{"formula": "Ru(0001)/ZnSe(110) Schottky contact", "xc": "ML-r2SCAN+rVV10 with HSE06 band edges", "remark": "this method failed a lab check", "φ_Bn [eV]": 0.34}